Estimates, from a fitted model

# ML-estimated Debye characteristic temperature [K]; ML-estimated thermal conductivity k [W/(cm K)]; ML-estimated average volume per atom [Å³]
Au2GePdSb2 | 174 0.154 20.4
Ba3F16Rh4 | 274 0.0133 14.44
MgO2 | 816 0.145 9.47
CdIn4S8Sr | 240 0.0131 23.0
Ba2CuS3 | 250 0.0105 26.0
V2PdO4 | 445 0.059 10.76
HfRhSi | 341 0.099 15.55
P2Te3 | 176 0.0165 27.5
RhSnTi | 304 0.0444 18.69
GeO18Ti2ZnZr6 | 532 0.0218 11.48
Nd2Rh3Sb4 | 247 0.076 21.6
HfPdSb (F-43m, #216) | 209 0.055 19.04
As12Hf4Sr | 298 0.0348 20.5
In2Rh | 267 0.315 19.42
Mn2RuGe | 344 0.080 13.31
AgGeY | 336 0.0244 20.4
Sr2AgGe3 | 267 0.0268 25.0
Zn2Sb0.89Bi0.11 | 194 0.122 22.4
In5La2Pd2 | 202 0.133 23.4
Ni0.95Pd0.05AsTe3 | 184 0.073 24.8
GaLaMn | 225 0.0252 22.9
NdCoGa (C2/m) | 258 0.0409 19.40
Ge0.96Cr0.04S | 270 0.0183 21.0
CrAs4S8 | 228 0.0151 22.2
In3IrSr | 209 0.184 24.0
IrTe3 | 242 0.060 24.8
PtRu2 | 437 0.78 14.05
DyNiTl | 215 0.101 20.2
La3Zn2BGaN2.9 | 336 0.093 16.79
Rb6Ge3P2S3O20 | 320 0.0119 15.96
CoP14Zn | 480 0.0481 18.15
F11Li5Tb2 | 434 0.0234 11.03